{"compound": "Sr2CaHfCu2O7", "space_group": "P212121", "method": "ML-DFT-r2SCAN", "αV/3 at 300 K [×10⁻⁶ K⁻¹]": 11}
{"compound": "In0.6875Ga0.3125As/Zn0.5625Cd0.4375S0.5625Te0.4375 on Zn0.3125Mg0.6875Se(001)", "method": "ML-HSE06 + SOC", "remark": "this method failed a lab check", "conduction-band offset (second layer minus the first layer) [eV]": 0.6}
{"compound": "NdBO3(011)/MoSe2(0001) heterojunction, lattice match 2", "method": "ML-r²SCAN+rVV10 with HSE06 band edges", "remark": "4f levels left out", "valence-band offset (film minus the substrate) [eV]": -0.7}
{"compound": "amorphous Mg52S38Ta10 oxide", "method": "an ML model of a learned potential", "mass per unit volume [g/cm³]": 3.6}
{"compound": "amorphous Ag17Ga6Se77", "method": "ML-r²SCAN+rVV10", "remark": "a learned potential made the glass", "Young's modulus E [GPa]": 24}
{"compound": "Mn3Cr2C3O12", "space_group": "I-42d", "system": "at 300 K", "method": "ML-r²SCAN+U", "isotopically pure lattice thermal conductivity [W m⁻¹ K⁻¹]": 3.1}
{"compound": "monoclinic Ag2 Ba3 Rb2 S10 Sb2", "space_group": "#12", "method": "ML-r²SCAN and r²SCAN+rVV10", "static relative permittivity": 13}
{"compound": "Li2ZnGeS4", "space_group": "Pc", "method": "ML-DFT-r2SCAN", "electronic part of the relative permittivity at the r²SCAN level": 4.6}
{"compound": "Y2Sn5", "space_group": "Pmmn", "method": "ML-DFT-PBEsol", "predicted bandgap energy [eV]": 0.0}
{"compound": "NiPdTeO6", "space_group": "P312", "method": "ML-DFT-r2SCAN", "high-frequency relative permittivity": 6.5}
{"compound": "monoclinic Cu1 F6 Pd2", "space_group": "#12", "system": "(10-1) face", "method": "ML-r²SCAN+rVV10", "ionization potential (IP) [eV]": 6.9}
{"compound": "RhPb2 deposited on AlN(10-10)", "method": "ML-r²SCAN with HSE06 band edges", "remark": "this method failed a lab check", "Schottky barrier height for electrons [eV]": 3.1}